Machine-learning estimates, not calculations

At the ML-predicted HSE level, a Mg–Re defect pair (Mg_Hf–Re_Hf) in m-HfO₂ (remark: shallow levels aren't counted) shows an ε(+1/+3) − E_v of 0.62 eV.

At the estimated HSE level, a Ti–Ni defect pair (Ti_Si–Niᵢ) in c-Si (remark: shallow levels aren't counted) shows an ε(0/+1) − E_v of 0.17 eV.

According to ML-predicted HSE, a Co–Na defect pair (Coᵢ–Naᵢ) in diamond-cubic Ge (Fd-3m, no. 227) (remark: shallow levels aren't counted) has an ε(0/+2) − E_v of 0.65 eV.

At the estimated HSE level, a Be–Nb defect pair (Be_Al–Nb_Al) in sapphire (Al₂O₃) (remark: shallow levels aren't counted) shows an ε(-2/-1) − E_v of 7.52 eV.

At the ML-predicted HSE level, an As–Sb defect pair (As_O–Sb_Si) in low quartz (SiO₂) (remark: shallow levels aren't counted) shows an ε(+2/+3) − E_v of 0.68 eV.

According to surrogate HSE, a Cl–Be defect pair (Cl_C–Beᵢ) in 4H-SiC (remark: shallow levels aren't counted) has an ε(+2/+3) − E_v of 1.59 eV.

At the ML-HSE level, an O–Re defect pair (O_Ga–Re_Ga) in β-Ga₂O₃ (remark: shallow levels aren't counted) shows an ε(-2/-1) − E_v of 4.08 eV.

According to ML-predicted HSE, a Si–O defect pair (Si_N–Oᵢ) in wurtzite GaN (remark: shallow levels aren't counted) has an ε(+1/+3) − E_v of 0.91 eV.